{"formula": "Hf5Si71N24 glass", "xc": "ML-r²SCAN", "remark": "a learned potential made the glass", "density [g/cc]": 4.13}
{"formula": "AuAlTe2", "sg": "#2", "xc": "ML-r2SCAN+rVV10", "hole effective mass mh* [m0]": 0.56}
{"formula": "Na2Y2IrO7", "sg": "#167", "xc": "ML-r2SCAN and HSE06", "high-frequency dielectric constant": 4.61}
{"formula": "RuIr2O7", "sg": "#121", "case": "(102) face", "xc": "ML-r²SCAN", "WF [eV]": 6.15}
{"formula": "PtIn6Ge2O9", "sg": "Fm-3m", "case": "Pd on Ge's site, in the growth that favours it most", "xc": "ML-r2SCAN with HSE06 band edges", "remark": "further charges may be stable", "formation energy (EF = Eg/2) [eV]": 5.75}
{"formula": "La2Si4Ge2Bi4O21", "sg": "P21/m", "case": "Si on Bi's site, in the growth that favours it most", "xc": "ML-r2SCAN with HSE06 band edges", "remark": "further charges may be stable", "formation energy (EF = Eg/2) [eV]": 2.55}
{"formula": "ZnHg2TeH2O5", "sg": "#147", "case": "(0001) face", "xc": "ML-r²SCAN", "surface formation energy [J/m^2]": 0.12}
{"formula": "KMnHP3O10", "sg": "#5", "xc": "ML-r2SCAN+U", "electron effective mass m* [m0]": 1.51}
{"formula": "SnGa2Sb2O7", "sg": "#155", "case": "(0001) face", "xc": "ML-r²SCAN", "ionization potential (IP) [eV]": 5.59}
{"formula": "bilayer Mg2CdO2Br2", "xc": "ML-r2SCAN+rVV10", "remark": "this method failed a lab check", "separation energy per unit area [J/m^2]": 0.264}
{"formula": "c-BN(001) contacted by PdAs2", "xc": "ML-r²SCAN", "interfacial energy [J/m^2]": 4.96}
{"formula": "amorphous HfSiO4–CoHf interface, interfacial oxygen 7 nm⁻²", "xc": "ML-r²SCAN", "remark": "a learned potential made the glass", "unrelaxed work of separation [J/m^2]": 2.22}
{"formula": "InAs/Zn0.375Mg0.625Te on InAs(110)", "xc": "ML-HSE06+SOC", "remark": "this method failed a lab check", "conduction-band offset (Zn0.375Mg0.625Te minus InAs) [eV]": 1.72}
{"formula": "CaLaF5", "sg": "#15", "case": "Mg_La, in the growth that favours it most", "xc": "ML-r2SCAN with HSE06 band edges", "remark": "further charges may be stable", "formation energy (EF = Eg/2) [eV]": -0.20}
{"formula": "35.1Ta2O5·64.9SiO2 glass", "xc": "ML-r2SCAN+rVV10", "remark": "a learned potential made the glass", "formation energy per atom [eV atom⁻¹]": -2.99}
{"formula": "65.8SiO2·18.1Bi2O3·16.1Sc2O3 glass", "xc": "ML-r2SCAN+rVV10", "remark": "a learned potential made the glass", "E [GPa]": 70}
{"formula": "Ho2NiRu4Rh", "sg": "Cmcm", "case": "(001) surface", "xc": "ML-r²SCAN", "WF [eV]": 3.73}
{"formula": "ZrSn3O8", "sg": "#47", "xc": "ML-r2SCAN, quasi-harmonic to first order", "mean linear thermal expansion coefficient at room temperature from r2SCAN [10⁻⁶/K]": 3.3}
{"formula": "Sc3TlO", "sg": "#221", "xc": "ML-r²SCAN", "electrical resistivity at 300 K [μΩ-cm]": 34.7}
{"formula": "BaSr2Co2O6", "sg": "P-1", "xc": "ML-HSE06", "high-frequency dielectric constant": 4.09}
{"formula": "Ca dissolved in Ru at 850 K", "xc": "ML-r²SCAN", "grain-boundary segregation free energy ΔG_seg [eV]": -1.12}
{"formula": "Si0.5Sc0.35Y0.15O1.209N0.361 glass", "xc": "an ML model of a learned potential", "density [g/cc]": 3.46}
{"formula": "P6422 TaSi2(10-10) on P4/nmm BiOF(001)", "xc": "ML-r2SCAN+rVV10 with HSE06 band edges", "remark": "this method failed a lab check", "ΦBn [eV]": 0.30}
{"formula": "GaSb0.4375As0.5625/Al0.125In0.875P on GaAs(001)", "xc": "ML-HSE06+SOC", "remark": "this method failed a lab check", "conduction-band offset (In0.875Al0.125P minus GaAs0.5625Sb0.4375) [eV]": -0.12}
{"formula": "C10H6ClNO", "sg": "#14", "xc": "ML-r²SCAN", "G-modulus [GPa]": 5.3}
{"formula": "YCuOSe", "sg": "P4/nmm", "case": "Mg on Y's site", "xc": "ML-HSE06", "remark": "further charges may be stable", "(-1/0) level relative to the valence band maximum [eV]": 0.01}
{"formula": "InF", "sg": "Pbcm", "xc": "ML-r2SCAN+rVV10", "hole effective mass mh* [m0]": 0.50}
{"formula": "Ga (gallium)", "sg": "#225", "case": "Ta at infinite dilution", "xc": "ML-r²SCAN", "E_sol relative to the pure solute element [eV]": 0.09}
{"formula": "TlTi3C2", "sg": "P63/mmc", "case": "(11-24) surface", "xc": "ML-r²SCAN", "WF [eV]": 3.64}
{"formula": "LiPdCsF6", "sg": "P21/c", "case": "at 300 K", "xc": "ML-r²SCAN", "κ_lat without phonon-isotope scattering [W/m·K]": 0.78}
{"formula": "PtSn(10-11) contact on NaInSe2(10-14)", "xc": "ML-r2SCAN+rVV10 with HSE06 band edges", "remark": "this method failed a lab check", "ΦBn [eV]": 0.25}
{"formula": "amorphous Si64La36 oxynitride with 28% N", "xc": "ML-r²SCAN", "remark": "a learned potential made the glass", "formation energy per atom [eV atom⁻¹]": -2.67}